Surrogate-model predictions

m-hafnium oxide, In-for-Hf substitution neighboring K in an interstitial position (In<sub>Hf</sub>–K<sub>i</sub>) by ML-DFT-HSE06 (remark: shallow levels aren't counted) => transition level above valence band (+1/0) 0.36 eV
α-alumina (R-3c), As-for-Al substitution neighboring a Ba-for-Al substitution (As<sub>Al</sub>–Ba<sub>Al</sub>) by ML-estimated DFT-HSE06 (remark: shallow levels aren't counted) => transition level above valence band (+2/+1) 0.83 eV